hexagonal SrNi2Sn in P63/mmc, no. 194 was studied in ML-r²SCAN, where its free-carrier plasma frequency equals 5.05 eV.

rhombohedral Mg3Ga2 in R-3m, no. 166 was studied in ML-r²SCAN, where its free-carrier plasma frequency equals 7.65 eV.

Within ML-r²SCAN, tetragonal Ba2AgGa7 in P-4m2, no. 115 is found to have a free-carrier plasma frequency of 4.11 eV.

Mg4Pd7Au in P-1 was studied in ML-r²SCAN, where its free-carrier plasma frequency equals 4.95 eV.

Within ML-r²SCAN, tetragonal SrHgRuSi2 in I-4m2, no. 119 is found to have a free-carrier plasma frequency of 3.94 eV.

Within ML-r²SCAN, tetragonal Cu5NbZn4 in P4/mmm, no. 123 is found to have a free-carrier plasma frequency of 6.89 eV.

Within ML-r²SCAN, ScMg2Pd in Cmcm is found to have a free-carrier plasma frequency of 4.02 eV.

Within ML-r²SCAN, orthorhombic Nb2Zn3Ga3 in Pmmm, no. 47 is found to have a free-carrier plasma frequency of 5.12 eV.

hexagonal Li2In in P6/mmm, no. 191 was studied in ML-r²SCAN, where its free-carrier plasma frequency equals 5.93 eV.

Within ML-r²SCAN, orthorhombic Mg7Ge2 in Cmmm, no. 65 is found to have a free-carrier plasma frequency of 5.25 eV.

Within ML-r²SCAN, tetragonal Y2Pt3FeAl4 in P-4m2, no. 115 is found to have a free-carrier plasma frequency of 3.06 eV.

trigonal Cu6RhAg2 in P-3m1, no. 164 was studied in ML-r²SCAN, where its free-carrier plasma frequency equals 5.73 eV.

cubic HfMg3ZnPt2Au9 in F-43m, no. 216 was studied in ML-r²SCAN, where its free-carrier plasma frequency equals 4.82 eV.

Mg3Zn2Sn2 in C2/m was studied in ML-r²SCAN, where its free-carrier plasma frequency equals 6.01 eV.

Within ML-r²SCAN, trigonal Sc3Bi2P in P-3m1, no. 164 is found to have a free-carrier plasma frequency of 2.78 eV.

Within ML-r²SCAN, LaGeAsRh2 in P4/nmm is found to have a free-carrier plasma frequency of 3.70 eV.